In place of calculations or measurements, all entries below give a machine-learned model's estimate of what the named method would yield. Some random noise has been added.

Entry for the Cu (001)/ruthenium diboride-structured RuB$_2$ (110) junction incorporating an amount of Cr equivalent to 0.57 ML (remark: not checked against measurements): ML-estimated r²SCAN interfacial work of separation = 3.4 J m⁻².
Based on ML-estimated r²SCAN+rVV10, the work of separation (relaxed separated slabs minus the joined interface, per unit area, with the impurity on its preferred side) for an overlayer of Sn (100) on rock salt-structured ZrN (110) with 0.85 ML of Si at the buried interface (remark: this method has passed no lab check, and failed one on pairs that react) is estimated at 1.2 J m⁻².
We consider a film of RuAl (110) on rock salt-structured TiC (001) with 6.7e14 H atoms per square centimetre at the interface (remark: not checked against measurements), for which the ML-estimated r²SCAN film-substrate work of separation (including relaxation, with the impurity remaining on the surface where it is more stable) is 1.77 J m⁻².
The entry for a film of Zr (0001) on Ti-terminated aluminium diboride-structured TiB$_2$ (0001) with 12.6 atoms of Ti per square nanometre at the interface (remark: not checked against measurements) records the ML-estimated r²SCAN work of adhesion (energy per area to part the interface into relaxed surfaces, leaving the impurity where the energy is lower) as about 3.8 J m⁻².
Question: For the Ir (111)/B-type pentoxide-structured Ta$_2$O$_5$ (111) boundary decorated with a sheet density of 4.0e14 S atoms per cm² (remark: this method failed a lab check: a work of adhesion's change between two substrates), what is the separation energy per unit area (after relaxation, impurity kept on the side that minimizes the energy) in ML-estimated r²SCAN+rVV10? Answer: 0.4 J m⁻².
We report the ML-estimated r²SCAN work of separation after relaxation for the Cr (110)/SiO$_2$ (101) (α-cristobalite type) interface after the addition of 8.2 atoms/nm² of P (remark: not checked against measurements) as about 0.3 J m⁻².
As for an overlayer of RuAl (110) on WC-terminated ζ-Fe2N-structured W$_2$C (110) with C at an areal density of 11.3 nm^-2 at the buried interface (remark: this method has passed no lab check, and failed one on pairs that react), the work of adhesion (energy per area to part the interface into relaxed surfaces, leaving the impurity where the energy is lower) with ML-estimated r²SCAN+rVV10 comes out at 3.8 J m⁻².
Applied to an overlayer of Ir (111) on Al$_2$O$_3$ (01$\bar{1}$2) (corundum type) with 0.87 ML of O at the buried interface (remark: this method failed a lab check: a work of adhesion's change between two substrates), ML-estimated r²SCAN+rVV10 gives the relaxed separation work (lower of the values for leaving the impurity on the film or on the substrate) as 0.9 J m⁻².
Checked the ML-estimated r²SCAN relaxed work of separation (impurity left on the energetically preferred surface) for Ag (001) in contact with fluorite-structured CaF$_2$ (111) across an interface containing H at 4.5 atoms per nm² (remark: not checked against measurements) and got 0.2 J m⁻².
The short answer is that the ML-estimated r²SCAN+rVV10 relaxed separation energy per unit area for Pd (111)/orthorhombic perovskite-structured SrSnO$_3$ (001) with a sheet density of 1.2e15 B atoms per cm² between film and substrate (remark: this method failed a lab check: a work of adhesion's change between two substrates) is about 2.36 J m⁻².
With ML-estimated r²SCAN+rVV10, the relaxed film-substrate work of separation for the Cu (111)/ilmenite-structured ZnTiO$_3$ (0001) boundary decorated with a sheet density of 1.4e15 S atoms per cm² (remark: this method failed a lab check: a work of adhesion's change between two substrates) is 0.5 J m⁻².
Within the ML-estimated r²SCAN approximation, the relaxed separation work for the CoAl (110)/TiO$_2$ (101) (rutile type) interface with 9.0e14 B atoms per square centimetre (remark: not checked against measurements) takes the value 1.7 J m⁻².
Going by ML-estimated r²SCAN+rVV10, the work of separation (relaxed separated slabs minus the joined interface, per unit area, with the impurity on its preferred side) for Au (111) in contact with rhombohedral trifluoride-structured AlF$_3$ (11$\bar{2}$0) across an interface containing O at 1/4 monolayer coverage (remark: this method failed a lab check: a work of adhesion's change between two substrates) should be 0.2 J m⁻².
Applied to CuAu (101) on Zr-terminated aluminium diboride-structured ZrB$_2$ (0001) with a sheet density of 6.4e14 S atoms per cm² where the two meet (remark: not checked against measurements), ML-estimated r²SCAN gives the relaxed work of separation as 0.6 J m⁻².
For Ag (111) in contact with α-MoB-structured WB (112) across an interface containing an amount of Cl equivalent to 0.19 ML (remark: not checked against measurements), we find the ML-estimated r²SCAN relaxed work of separation to be about 0.8 J m⁻².
